ML estimates:

When Sn3Te(PO4)6 [R3] is calculated with ML-r2SCAN, the hole mass is 15.4 m_e.
We ran ML-r2SCAN+rVV10 on Cs3Tm2P3 [P21/m] and found that its hole mass is 1.32 m_e.
When CsKCeCl6 [P-31c, no. 163] is calculated with ML-r2SCAN+rVV10, the hole mass is 19.5 m_e.
We ran ML-r2SCAN+rVV10 on Rb2AgHCl6 [P21/c] and found that its hole mass is 2.84 m_e.